Surrogate-model predictions

Task: estimate the ML-r2SCAN+rVV10 result for a CuGaO2(01-12) [R-3m]/LaYO3(100) [Pnma] stack.
Answer: work of separation 1.59 J m⁻²

Task: estimate the ML-r2SCAN+rVV10 result for Pm-3m TiRe(111) on Pm-3n Nb3Au(100).
Answer: work of separation 5.66 J m⁻²

Q: What does ML-r2SCAN+rVV10 give for Fdd2 Y3Ge5(010) on Fddd BaAu2P4(001) (remark: this method failed a lab check: work of separation)?
A: The work of separation is 1.59 J m⁻².

Task: estimate the ML-r2SCAN+rVV10 result for Tl(0001) on O-ended PtCoO2(01−11) (delafossite structure) (remark: this method has passed no lab check, and failed one on pairs that react).
Answer: work of separation 1.64 J m⁻²

Q: What does ML-r2SCAN+rVV10 give for a HoRh(111) [Pm-3m]/CaB2O4(001) [Pbcn] stack (remark: this method failed a lab check: work of separation)?
A: The work of separation is 1.03 J m⁻².

Q: What does ML-r2SCAN+rVV10 give for an YZn(110) [Pm-3m]/Al2O3(01-12) [R-3c] stack (remark: this method failed a lab check: work of separation)?
A: The work of separation is 1.52 J m⁻².

Task: estimate the ML-r2SCAN+rVV10 result for R-3 NaBiO3(0001) on Fm-3m Rb2O(111).
Answer: work of separation 0.78 J m⁻²

Q: What does ML-r2SCAN+rVV10 give for a MgPd(111) [Pm-3m]/In(101) [I4/mmm] stack?
A: The work of separation is 2.45 J m⁻².

Q: What does ML-r2SCAN+rVV10 give for a MoO2(100) [P4_2/mnm]/FeF2(101) [P4_2/mnm] stack (remark: this method failed a lab check: work of separation)?
A: The work of separation is 1.66 J m⁻².

Task: estimate the ML-r2SCAN+rVV10 result for a CdSe(110) [F-43m]/CuGaS2(110) [I-42d] stack.
Answer: work of separation 0.46 J m⁻²

Task: estimate the ML-r2SCAN+rVV10 result for P63mc GaN(10-10) on Pmn21 Cu2HgSiS4(110).
Answer: work of separation 0.8 J m⁻²

Task: estimate the ML-r2SCAN+rVV10 result for Fd-3m Ge(110) on P-43m Cu3TaS4(110).
Answer: work of separation 0.99 J m⁻²

Task: estimate the ML-r2SCAN+rVV10 result for a Ti(0001)/RuSi(110) (caesium chloride structure) stack (remark: this method has passed no lab check, and failed one on pairs that react).
Answer: work of separation 4.54 J m⁻²

Task: estimate the ML-r2SCAN+rVV10 result for a MgMoN2(0001) [P6_3/mmc]/SrO2(001) [I4/mmm] stack.
Answer: work of separation 2.66 J m⁻²

Task: estimate the ML-r2SCAN+rVV10 result for an IrGe(001) [Pnma]/PtGe(011) [Pnma] stack.
Answer: work of separation 3.09 J m⁻²

Task: estimate the ML-r2SCAN+rVV10 result for a CuSe2(101) [Pnnm]/VN(100) [Fm-3m] stack.
Answer: work of separation 1.2 J m⁻²

Task: estimate the ML-r2SCAN+rVV10 result for Pm-3m SmRh(110) on C2/m In2Ge2O7(010) (remark: this method failed a lab check: work of separation).
Answer: work of separation 2.85 J m⁻²

Q: What does ML-r2SCAN+rVV10 give for a PbF2(110) [Fm-3m]/MnF2(100) [P4_2/mnm] stack?
A: The work of separation is 0.49 J m⁻².

Q: What does ML-r2SCAN+rVV10 give for Pmmn Cu3Al(100) on R-3m YOF(0001) (remark: this method failed a lab check: work of separation)?
A: The work of separation is 0.46 J m⁻².

Task: estimate the ML-r2SCAN+rVV10 result for a CuMnAs(100) [P4/nmm]/TiO2(100) [P4_2/mnm] stack (remark: this method failed a lab check: work of separation).
Answer: work of separation 0.93 J m⁻²

Q: What does ML-r2SCAN+rVV10 give for a RbDyO2(10-14) [R-3m]/K2Se3(100) [Cmc2_1] stack?
A: The work of separation is 0.41 J m⁻².

Q: What does ML-r2SCAN+rVV10 give for a MgPd(110) [Pm-3m]/Mo2C(111) [Pbcn] stack?
A: The work of separation is 2.91 J m⁻².

Task: estimate the ML-r2SCAN+rVV10 result for a GeO2(100) [P4_2/mnm]/BeO2H2(001) [P2_12_12_1] stack.
Answer: work of separation 1.39 J m⁻²

Task: estimate the ML-r2SCAN+rVV10 result for a HfSi2(001) [Cmcm]/Pr(0001) [P6_3/mmc] stack.
Answer: work of separation 2.7 J m⁻²